Surrogate-model predictions

{"formula": "β-Si3N4", "sg": "P63/m", "case": "interstitial Li next to interstitial vanadium (V, which isn't a vacancy)", "xc": "ML-estimated HSE", "binding energy (positive if they attract) (between neutral defects) [eV]": 1.98}
{"formula": "monoclinic hafnium dioxide", "sg": "P2₁/c", "case": "Al–Te complex (AlHf–TeO)", "xc": "ML-predicted HSE", "remark": "shallow levels aren't counted", "transition level above valence band (+5/+3) [eV]": 1.12}
{"formula": "bulk 2H-molybdenum(IV) sulfide", "sg": "P6₃/mmc", "case": "Alᵢ diffusion, charge state +3", "xc": "ML-estimated r²SCAN", "migration barrier [eV]": 1.19}
{"formula": "anatase titania", "sg": "I4₁/amd", "case": "Moᵢ diffusion, charge state +2", "xc": "ML-estimated r²SCAN", "migration barrier [eV]": 1.46}
{"formula": "aluminium nitride", "case": "Mg–Mn complex (MgAl–MnAl)", "xc": "ML-estimated HSE", "binding energy (positive if they attract) (Fermi level at mid-gap) [eV]": -0.34}
{"formula": "α-quartz silicon dioxide", "sg": "P3₂21", "case": "Al–Lu complex (AlSi–LuSi)", "xc": "surrogate HSE", "binding energy (positive if they attract) (Al_Si(-1) + Lu_Si(-1) → Al_Si–Lu_Si(-2)) [eV]": -1.21}
{"formula": "gallium(III) phosphide", "case": "S–Fe complex (S_P–Feᵢ)", "xc": "surrogate HSE", "remark": "shallow levels aren't counted", "transition level above valence band (+2/+1) [eV]": 0.59}
{"formula": "4H-carborundum", "case": "Al–Cu complex (Al_Si–Cuᵢ)", "xc": "ML-HSE", "binding energy (positive if they attract) (Fermi level at the valence band's top) [eV]": 0.69}
{"formula": "aluminium arsenide", "case": "Zr–Be complex (Zr_Al–Beᵢ)", "xc": "ML-estimated HSE", "binding energy (positive if they attract) (Zr_Al(-1) + Be_i(0) → Zr_Al–Be_i(-1)) [eV]": 0.63}
{"formula": "cubic boron monoarsenide", "sg": "F-43m", "case": "C–F complex (CAs–FAs)", "xc": "ML-predicted HSE", "binding energy (positive if they attract) (C_As(-1) + F_As(+2) → C_As–F_As(+1)) [eV]": 1.21}
{"formula": "gallium(III) nitride", "case": "In–W complex (InGa–WGa)", "xc": "surrogate HSE", "binding energy (positive if they attract) (In_Ga(0) + W_Ga(+1) → In_Ga–W_Ga(+1)) [eV]": 0.06}
{"formula": "baddeleyite (zirconium oxide)", "case": "Sc–Ni complex (Sc_Zr–Niᵢ)", "xc": "ML-estimated HSE", "binding energy (positive if they attract) (Sc_Zr(0) + Ni_i(+3) → Sc_Zr–Ni_i(+3)) [eV]": 0.65}
{"formula": "alpha-aluminium oxide", "case": "Cl–Mn complex (Cl_O–Mnᵢ)", "xc": "ML-estimated HSE", "remark": "shallow levels aren't counted", "transition level above valence band (+1/0) [eV]": 6.48}
{"formula": "2H-WSe2", "sg": "P63/mmc", "case": "vacancy of Se next to interstitial W", "xc": "ML-estimated HSE", "binding energy (positive if they attract) (Fermi level at mid-gap) [eV]": 1.82}
{"formula": "cubic scandium(III) oxide", "case": "H–Mn complex (Hᵢ–Mnᵢ)", "xc": "ML-HSE", "remark": "shallow levels aren't counted", "transition level above valence band (0/-1) [eV]": 4.57}
{"formula": "gallium(III) antimonide", "case": "Hfᵢ diffusion, charge state +2", "xc": "surrogate HSE", "migration barrier [eV]": 1.58}